- Ba4Ir6O19 in I23, (301) surface: ML-r²SCAN work function 4.81 eV
- LaGa0.5Sc0.5O3/KNbO3 on LaGa0.5Sc0.5O3(001): an ML model of a dielectric-dependent hybrid + spin-orbit coupling (remark: this method failed a lab check) hole barrier from the first layer into the second -0.11 eV
- In0.25Ga0.75As0.3125Sb0.6875/Hg0.6875Cd0.3125Se heterojunction on a (001) GaSb substrate: ML-HSE06 + spin-orbit coupling (remark: this method failed a lab check) hole barrier from the first layer into the second 0.69 eV
- orthorhombic O7 Os1 Y3 in C2221, orthorhombic, neutral point defect V_O, at the O-rich extreme: ML-r²SCAN defect formation energy 3.95 eV
- ScGa2 in contact with Si (001), with interfacial Y: ML-r²SCAN interface energy 0.45 J/m²
- triclinic Bi16 Fe15 Nb1 O48 in P1, triclinic: ML-r²SCAN energy of formation -1.51 eV/atom
- Ti3Ga in contact with CdTe (110): ML-r2SCAN with HSE06 band edges (remark: this method failed a lab check) electron barrier -0.07 eV
- rhombohedral Ag2 Au2 Mo1 in R-3m, rhombohedral: ML-r²SCAN shear modulus 35.8 GPa
- triclinic C17H14SnO3 in P-1, triclinic: ML-r2SCAN+rVV10 hole mass 8.6 m_e
- tetragonal As2 B1 Ca1 K1 in I-4m2, tetragonal, (110) facet: ML-r2SCAN+rVV10 ionization energy 3.57 eV
- Sr2InAlTe5 in Cmc21: ML-HSE06 estimated band gap 1.45 eV
- La4Ga6O15 in Ima2, interstitial Ga: ML-r2SCAN with HSE06 band edges (remark: further charges may be stable) transition level above valence band (+1/0) 4.47 eV